formula & method & remark & n-type SBH [eV] \\
\hline
Pt$_3$Pb in contact with InGaP$_2$(001) & ML-r2SCAN with HSE06 band edges & this method failed a lab check & 0.92 \\
nickel germanide in contact with aluminum nitride (000-1) & ML-r2SCAN with HSE06 band edges & this method failed a lab check & 2.68 \\
Er$_5$Si$_3$ in contact with silicon(100), with As segregation & ML-r2SCAN with HSE06 band edges & this method failed a lab check; 4f levels left out & 0.21 \\
Fe on 4H-SiC(0001) & ML-r2SCAN with HSE06 band edges & this method failed a lab check & 1.37 \\